Surrogate-model predictions

Al(110) on a Bi2TeO5(100) substrate was studied in estimated r2SCAN+rVV10 (remark: this method failed a lab check: work of separation), where its work per unit area to separate the interface into two free surfaces equals 1.06 J/m2.
Within estimated r2SCAN+rVV10, Y4C5(010) on a TaTe2(20-1) substrate is found to have a work per unit area to separate the interface into two free surfaces of 1.48 J/m2.
Within estimated r2SCAN+rVV10, RbErS2(10-14) on a WSe2(0001) substrate is found to have a work per unit area to separate the interface into two free surfaces of 0.33 J/m2.
Within estimated r2SCAN+rVV10, As(0001) on a ScSe(100) substrate is found to have a work per unit area to separate the interface into two free surfaces of 0.61 J/m2.